Estimated by a model fitted to DFT

HfO2 [Pca21], Ta-on-Hf substitution next to one As atom in place of a host O atom | estimated HSE06 (remark: shallow levels aren't counted) | transition level above valence band (-1/-2) 5.1 eV
rutile SnO2, Be on Sn's site next to Sb on Sn's site | ML-estimated HSE06 (remark: shallow levels aren't counted) | energy of the +2/+1 transition above the valence band top 0.21 eV
MgO [Fm-3m], complex of a Li atom occupying a Mg site and an extra, interstitial N atom | ML-HSE06 (remark: shallow levels aren't counted) | transition level for -1/-2 relative to the VBM 3.79 eV
alpha-quartz SiO2, C_i interstitial next to a F_i interstitial | ML-estimated HSE06 (remark: shallow levels aren't counted) | energy of the +1/0 transition above the valence band top 3.56 eV
4H-silicon carbide, vanadium at the Si position adjacent to Sn at the Si position | ML-HSE06 (remark: shallow levels aren't counted) | transition level above valence band (0/-1) 2.03 eV
diamond cubic Si [Fd-3m], B on Si's site next to interstitial vanadium (V, which isn't a vacancy) | ML-hybrid DFT (HSE06) (remark: shallow levels aren't counted) | E(+/0) - E_VBM 0.83 eV
zinc-blende ZnSe, As on Se's site next to Ga on Se's site | ML-estimated HSE06 (remark: shallow levels aren't counted) | location of ε(0/-1) above the valence band edge 1.1 eV
rutile TiO2 [P42/mnm], As on the O sublattice in the first coordination shell of Mg at a site normally held by Ti | ML-predicted HSE06 (remark: shallow levels aren't counted) | ε(+5/+3) referenced to the valence band edge 1.17 eV
beta-Ga2O3, substitutional K on the Ga site directly beside Ca substituting for Ga | ML-HSE06 (remark: shallow levels aren't counted) | energy of the -1/-2 transition above the valence band top 1.96 eV
CuAu-I ordered InGaAs2, carbon on the arsenic site next to an extra, interstitial cobalt atom, an ordered alloy | ML-estimated HSE06 (remark: shallow levels aren't counted) | +1/0 charge-state transition energy above the VBM 0.43 eV
quartz-type GeO2, C_O substitutional defect next to Si at a site normally held by Ge | ML-estimated HSE06 (remark: shallow levels aren't counted) | ε(+1/0) − E_V 2.54 eV
wurtzite AlN, C substituting for N next to Mn on the Al sublattice | estimated HSE06 (remark: shallow levels aren't counted) | -1/-2 thermodynamic level (from VBM) 3.82 eV
Cu2O [Pn-3m], complex of Cr at an interstitial site and the Y-on-Cu substitution at nearest-neighbour separation | ML-HSE06 (remark: shallow levels aren't counted) | energy of the +3/+2 transition above the valence band top 0.21 eV
diamond-cubic Ge [Fd-3m], gold on the germanium site paired with carbon replacing a germanium atom | estimated HSE06 (remark: shallow levels aren't counted) | transition level above valence band (0/-1) 0.19 eV
zircon (ZrSiO4), Nb on the Si site paired with a Cu interstitial | surrogate HSE06 (remark: shallow levels aren't counted) | -1/-2 level, VBM-referenced 5.99 eV
bulk 2H-MoS2, Ga_Mo-Y_Mo complex | ML-HSE06 (remark: shallow levels aren't counted) | transition level above valence band (-1/-2) 0.58 eV